ML estimates for known or invented materials (not simulated directly).

Ir(001) on SiC(110) (zinc blende structure) by ML-r2SCAN+rVV10 with HSE06 band edges -> n-type Schottky barrier height 0.91 eV
(0001) MnSnS2 surface in R-3m, no. 166 by ML-r2SCAN meta-GGA -> work function φ 4.20 eV
Ca2SiO4 in I-42d, no. 122, substitutional aluminum impurity at the calcium site (AlCa) by ML-r2SCAN with HSE06 band edges (remark: further charges may be stable) -> (1+/0) CTL above the VBM 5.49 eV
LaAl0.5Y0.5O3/SrHfO3 interface on Sr0.5Pb0.5SnO3(001) by an ML model of a dielectric-dependent hybrid+SOC (remark: this method failed a lab check) -> valence band offset ΔE_v (positive if lower in SrHfO3) 0.48 eV